Machine-learning estimates, not calculations

TaN (101̄1) (P6̄m2) deposited on GaAs (110) was studied in estimated r2SCAN+rVV10 (remark: this method failed a lab check: work of separation), where its separation work equals 2.69 J/m^2.

Within estimated r2SCAN+rVV10, Au₂O₃ (110) deposited on IrP₃ (100) is found to have a separation work of 4.71 J/m^2.